* gold, platinum dissolved at low concentration: ML-r2SCAN heat of solution with respect to the pure elemental solute 0.05 eV
* amorphous Sb75Ba15Zr10 oxide: ML-r2SCAN+rVV10 (remark: a learned potential made the glass) tensile modulus 70 GPa
* non-crystalline (TiO$_2$)$_{0.49}$(ZrO$_2$)$_{0.29}$(WO$_3$)$_{0.22}$: ML-r2SCAN+rVV10 (remark: a learned potential made the glass) energy of formation from the elements -3.10 eV/atom
* Sc3Zr2Ag (space group P4/mmm): ML-r2SCAN predicted band gap 0.00 eV
* Mg2SnO4 (space group Cmmm): ML-HSE06 clamped-ion dielectric permittivity ε(∞) 3.17
* BeMg$_2$Te$_3$ (space group Cc, monoclinic): ML-r2SCAN+rVV10 electron band mass 0.41 m₀
* Cs$_2$Se$_3$(010) [Cmc2$_1$] deposited on InN(11$\bar{2}$0) [P6$_3$mc]: ML-r2SCAN+rVV10 with HSE06 band edges valence band offset ΔE$_v$ (positive if lower in the substrate) 0.00 eV
* LiTiO(PO4) (space group Pnma), (001) surface: ML-r2SCAN IP 6.69 eV
* AgGdS$_2$ (space group P2$_1$/c, monoclinic), T = 300 K: ML-r2SCAN κ$_{lat}$ without phonon-isotope scattering 1.12 W/mK
* amorphous HfSiO$_4$ covered by Cd$_3$Nb: ML-r2SCAN (remark: a learned potential made the glass) unrelaxed work of separation 0.44 J m-2
* CuI(110) [F$\bar{4}$3m] grown on KBr(110) [Fm$\bar{3}$m]: ML-r2SCAN+rVV10 (remark: this method failed a lab check) ideal work of separation (W$_{sep}$) 0.27 J m-2
* amorphous Zr53Al47 oxynitride with 64% N: ML-r2SCAN (remark: a learned potential made the glass) static dielectric constant ε$_0$ 20.7
* VN(100) [Fm$\bar{3}$m] grown on CaIn$_2$P$_2$(0001) [P6$_3$/mmc]: ML-r2SCAN+rVV10 (remark: this method failed a lab check) ideal work of separation (W$_{sep}$) 1.31 J m-2
* O$_4$Tl$_4$Zr (space group P$\bar{1}$, triclinic): ML-r2SCAN isotopically pure average lattice thermal conductivity at 300 K (r2SCAN, BTE) 0.73 W/mK
* C$_6$H$_4$CuCl$_4$O$_2$ (space group P2$_1$2$_1$2$_1$, orthorhombic): ML-r2SCAN+rVV10 formation enthalpy -0.37 eV/atom
* amorphous Ti69Lu31 oxide: ML-r2SCAN+rVV10 (remark: a learned potential made the glass) energy of formation from the elements -3.48 eV/atom